Surrogate-model predictions

{"formula": "ZnGeAs2(100) (I-42d)/Si3Ge(110) (P-4m2) [diamond structure (100)]", "xc": "ML-r²SCAN+rVV10", "work of separation [J/m²]": 2.89}
{"formula": "Sc3InN(100) (Pm-3m)/BAsO4(100) (I-4)", "xc": "ML-r²SCAN+rVV10", "remark": "this method failed a lab check: work of separation", "work of separation [J/m²]": 3.53}
{"formula": "SrSnO3(010) (Pnma)/RuSe2(100) (Pa-3)", "xc": "ML-r²SCAN+rVV10", "work of separation [J/m²]": 1.36}
{"formula": "Ti4O5(101) (I4/m)/PtAs2(110) (Pa-3)", "xc": "ML-r²SCAN+rVV10", "remark": "this method failed a lab check: work of separation", "work of separation [J/m²]": 3.21}
{"formula": "Ta2C(01-11) (P-3m1)/NbPd3(001) (I4/mmm)", "xc": "ML-r²SCAN+rVV10", "work of separation [J/m²]": 4.6}
{"formula": "ThN(111) (Fm-3m)/HfB2(10-11) (P6/mmm)", "xc": "ML-r²SCAN+rVV10", "work of separation [J/m²]": 3.15}
{"formula": "LiF(001) (rock salt structure)/K(110) interface", "xc": "ML-r²SCAN+rVV10", "remark": "this method failed a lab check: a work of adhesion's change between two substrates", "work of separation [J/m²]": 0.23}
{"formula": "TiO2(101) (rutile structure)/CuZn(110) interface", "xc": "ML-r²SCAN+rVV10", "remark": "this method failed a lab check: a work of adhesion's change between two substrates", "work of separation [J/m²]": 0.94}
{"formula": "ZrC(100) (Fm-3m)/TiSi(210) (Pnma)", "xc": "ML-r²SCAN+rVV10", "work of separation [J/m²]": 2.04}
{"formula": "SrHg(100) (Pm-3m)/MgAg(110) (Pm-3m)", "xc": "ML-r²SCAN+rVV10", "work of separation [J/m²]": 1.58}
{"formula": "NiSi(001) (Pnma)/RbAlF4(001) (P4/mbm)", "xc": "ML-r²SCAN+rVV10", "remark": "this method failed a lab check: work of separation", "work of separation [J/m²]": 0.22}
{"formula": "Pmmn Ag3Sn(100) on Pm-3m TbMg(110)", "xc": "ML-r²SCAN+rVV10", "work of separation [J/m²]": 2.03}
{"formula": "P4/mmm NbIr(101) on C2/m Ga2O3(100)", "xc": "ML-r²SCAN+rVV10", "remark": "this method failed a lab check: work of separation", "work of separation [J/m²]": 1.97}
{"formula": "Fd-3m LaNi2(100) on Fm-3m Rb2O(100)", "xc": "ML-r²SCAN+rVV10", "remark": "this method failed a lab check: work of separation", "work of separation [J/m²]": 1.14}
{"formula": "SrO(001) (rock salt structure)/CuPd(110) interface", "xc": "ML-r²SCAN+rVV10", "remark": "this method failed a lab check: a work of adhesion's change between two substrates", "work of separation [J/m²]": 1.12}
{"formula": "Pt2Te3(0001) (R-3m)/Pr2O2Te(101) (I4/mmm)", "xc": "ML-r²SCAN+rVV10", "remark": "this method failed a lab check: work of separation", "work of separation [J/m²]": 0.48}
{"formula": "TiRu(111) (Pm-3m)/Cu2CdSiS4(010) (Pmn21)", "xc": "ML-r²SCAN+rVV10", "remark": "this method failed a lab check: work of separation", "work of separation [J/m²]": 2.32}
{"formula": "Pnma LaInO3(110) on I41/amd HfSiO4(101)", "xc": "ML-r²SCAN+rVV10", "work of separation [J/m²]": 1.68}
{"formula": "P-3m1 TiTe2(0001) on I41md NbAs(103)", "xc": "ML-r²SCAN+rVV10", "work of separation [J/m²]": 0.55}
{"formula": "PtSe2(0001) (P-3m1)/HoRh(100) (Pm-3m)", "xc": "ML-r²SCAN+rVV10", "work of separation [J/m²]": 2.44}
{"formula": "MgSb2O6(001) (P42/mnm)/AlF3(10-14) (R-3c)", "xc": "ML-r²SCAN+rVV10", "work of separation [J/m²]": 1.52}
{"formula": "Ti(10-11) (P63/mmc)/NdGa2(10-11) (P6/mmm)", "xc": "ML-r²SCAN+rVV10", "work of separation [J/m²]": 3.16}
{"formula": "InN(11-20) (P63mc)/InP(110) (F-43m)", "xc": "ML-r²SCAN+rVV10", "work of separation [J/m²]": 1.25}
{"formula": "SrO-terminated SrTiO3(001) (cubic perovskite structure)/Ni(111) interface", "xc": "ML-r²SCAN+rVV10", "remark": "this method failed a lab check: a work of adhesion's change between two substrates", "work of separation [J/m²]": 1.09}
{"formula": "Pm-3m NbIr3(110) on P63/mmc SrAgP(10-10)", "xc": "ML-r²SCAN+rVV10", "remark": "this method failed a lab check: work of separation", "work of separation [J/m²]": 2.35}
{"formula": "Ta(100) (Im-3m)/CoPt(101) (P4/mmm)", "xc": "ML-r²SCAN+rVV10", "work of separation [J/m²]": 4.72}
{"formula": "R-3m PtCoO2(0001) on P42/ncm AuBr(001)", "xc": "ML-r²SCAN+rVV10", "remark": "this method failed a lab check: work of separation", "work of separation [J/m²]": 1.24}
{"formula": "BaZnF4(110) (Cmc21)/Ga4GeO8(001) (C2/m)", "xc": "ML-r²SCAN+rVV10", "work of separation [J/m²]": 0.85}
{"formula": "Fm-3m CaS(100) on P21/m HfSe3(101)", "xc": "ML-r²SCAN+rVV10", "work of separation [J/m²]": 0.3}
{"formula": "Pnnm InS(100) on Fm-3m K2Te(110)", "xc": "ML-r²SCAN+rVV10", "work of separation [J/m²]": 0.42}
{"formula": "TiN(110) (rock salt structure)/Li(110) interface", "xc": "ML-r²SCAN+rVV10", "remark": "this method has passed no lab check, and failed one on pairs that react", "work of separation [J/m²]": 2.37}
{"formula": "SnO(001) (P4/nmm)/Sr4As2O(001) (I4/mmm)", "xc": "ML-r²SCAN+rVV10", "work of separation [J/m²]": 0.35}